Estimates from a network trained on simulations for possibly hypothetical materials (not calculations).

1. HfNi2Si3 [Cmcm], (110) surface: ML-r2SCAN work function 4.61 eV
2. PbRhMg5 [P4/mmm]: ML-PBEsol enthalpy of formation -0.20 eV per atom
3. ordered Mg0.625Zn0.375O [I4/mmm], (105) surface, from the bulk band edges: ML-r2SCAN ionization potential 4.83 eV
4. CuIn15Mg5Gd2La6Ge3 [R3m]: ML-r2SCAN plasma frequency 2.35 eV
5. interface of Ge with In0.3125Ga0.6875As0.6875Sb0.3125 grown on AlAs(001): ML-HSE06 with spin–orbit coupling (remark: this method failed a lab check) conduction band lineup (second layer measured from the first layer) -0.16 eV
6. Ta0.6Al0.17Si0.14La0.09O2.17 glass: ML-r2SCAN+rVV10 (remark: a learned potential made the glass) E 86 GPa
7. Nd3MnGe5 [P-62m], neutral Mn vacancy, Mn-rich: ML-r2SCAN formation energy E_f 0.23 eV
8. HgS [F-43m], mercury antisite on the sulfur site, at the allowed chemical potentials that minimize its formation energy: ML-r2SCAN+rVV10 with HSE06 band edges (remark: further charges may be stable) formation energy (EF = Eg/2) 0.15 eV
9. Sn2HgMgN4 [P-1], bismuth-for-tin substitution: ML-r2SCAN+rVV10 with HSE06 band edges (remark: further charges may be stable) (+/0) donor level above the valence band 1.08 eV
10. Ni (110) (Fm-3m) contact to CdSe (100) (F-43m): ML-r2SCAN+rVV10 with HSE06 band edges (remark: this method failed a lab check) electron injection barrier 0.34 eV
11. film of NiSi2 on 4H-SiC (0001): ML-r2SCAN interface energy 1.57 J/m^2
12. TaB2 (0001) (P6/mmm)/HfO2 (210) (Pca2_1): ML-r2SCAN+rVV10 (remark: this method failed a lab check) work of interfacial separation 2.10 J/m^2
13. glassy W0.75Ta0.13Cu0.12: ML-r2SCAN (remark: a learned potential made the glass; the modulus is about 15% above a fully relaxed glass's) E 200 GPa
14. TiSr2O4 [P2_1/c], oxygen interstitial, at the allowed chemical potentials that minimize its formation energy: ML-r2SCAN with HSE06 band edges (remark: further charges may be stable) formation energy (EF = Eg/2) 1.08 eV
15. MgNiScTaO6 [R3]: ML-r2SCAN+U valence-band hole effective mass 7.3 m_0
16. interface of SrHfxGe1−xO3 (x = 0.75) with KTaxNb1−xO3 (x = 0.75) grown on PbHfO3(001): an ML model of a dielectric-dependent hybrid with spin–orbit coupling (remark: this method failed a lab check) conduction band lineup (second layer measured from the first layer) -2.71 eV
17. Mg38TeO31S6 [P-6]: ML-HSE06 estimated band-gap energy 3.65 eV
18. In0.25Ga0.75N/In0.25Al0.3125Ga0.4375N on GaN(0001): ML-HSE06 with spin–orbit coupling (remark: this method failed a lab check) conduction band lineup (second layer measured from the first layer) 0.37 eV
19. amorphous Si77Mg23 oxynitride with 22% N: an ML model of a learned potential density 2.57 g/cm³
20. Ba2ZrO4 (110) (I4/mmm)/AlAs (110) (F-43m) heterostructure: ML-r2SCAN+rVV10 with HSE06 band edges valence band lineup (film measured from the substrate) -2.55 eV
21. interface of KxNa1−xNbO3 (x = 0.5) with CaTiO3 grown on PbHf0.5Ge0.5O3(001): an ML model of a dielectric-dependent hybrid with spin–orbit coupling (remark: this method failed a lab check) conduction band lineup (second layer measured from the first layer) 0.62 eV
22. Ga6In8Ba3Si6O35F2 [C2]: ML-r2SCAN estimated band-gap energy 2.99 eV
23. Ni6Cr2MnGe12 [P-62m]: ML-r2SCAN bulk resistivity at room temperature 49 uOhm cm
24. glassy Zr22As34Te44 (at.%): ML-r2SCAN+rVV10 (remark: a learned potential made the glass) ΔE_form -0.33 eV per atom